Values estimated by a neural network for real and hypothetical materials (not first-principles results)

Calculations on the (010) surface of Ba6Sc2Al4O15 in Cc with an ML model of the study of adsorption in HSE06+D4 (starting from r²SCAN's structures) yield an adsorption energy of H by HSE06+D4 of -0.2 eV.

Calculations on Sr₄Nb₃VO₁₂ in Im-3m, cubic with ML-r²SCAN+U yield a plasma frequency of 2.3 eV.

With ML-RPBE, we obtain for the (111) surface of LiCoRuO4 in Pnma an adsorption energy of C by RPBE of 2.9 eV.

Calculations on ScGe₂O₄ in I4₁/amd, tetragonal with ML-r²SCAN+U yield a shear modulus of 36 GPa.

Calculations on the a-SiO₂/a-HfO₂ interface with Mo–Zr oxide interlayer (cation ratio 75:25) with ML-r2SCAN meta-GGA (remark: a learned potential made the glass; this method failed a lab check; the HfO2 is largely crystalline) yield a threshold shift of -0.21 V.

Calculations on a Hᵢ center in Cs₂Te₃ in Cmc2₁, orthorhombic (at the defect's most favorable μ limit) with ML-r²SCAN+rVV10 with HSE06 band edges (remark: further charges may be stable) yield a formation energy with Fermi level in mid gap of 1.2 eV.

Calculations on Ir₄Ge₅Se₃(11-1) surface in P1, triclinic with ML-r²SCAN+rVV10 yield a surface energy of 1.4 J/m².

Calculations on a neutral V_S center in Mg₃Ru₂S₆O₄ in I4/m, tetragonal (μ_S at the S-rich limit) with ML-r2SCAN meta-GGA yield a defect formation energy of 1.0 eV.

With ML-r²SCAN+rVV10 with HSE06 band edges, we obtain for Pt₃Sn(111)/Al₂O₃(11−20) (corundum structure) an electron barrier of 3.7 eV.

Calculations on K₂MnAs₂O₆ in P2₁, monoclinic with ML-HSE06 hybrid DFT yield a predicted band gap of 4.2 eV.

Calculations on C12H16N4O6S in P21 with ML-r²SCAN+rVV10 yield an energy of formation of -0.3 eV per atom.

With ML-r2SCAN meta-GGA, we obtain for a crystalline Bi₃Au electrode on amorphous ZrO₂ (remark: a learned potential made the glass; this method failed a lab check) an effective work function of 4.3 eV.

With ML-r²SCAN+rVV10, we obtain for BaSnAs₂(110) surface in I4/mcm, tetragonal a surface energy of 0.7 J/m².

With ML-r²SCAN+rVV10, we obtain for CuAu(101)/AlN(11−20) (wurtzite structure) (remark: this method failed a lab check) a work of separation of 1.6 J/m².

Calculations on amorphous HfO₂-La₂O₃-SiO₂-ZrO₂ (molar ratio 52.7:19.8:15.6:12) with ML-r²SCAN+rVV10 (remark: a learned potential made the glass) yield a formation energy of -3.7 eV/atom.

Calculations on V_Ba migration in Ba₃BeGe₂S₆ in P-1, triclinic (ion charge: 2, path: the easiest) with ML-HSE06 on a learned potential's paths yield a migration barrier of 0.9 eV.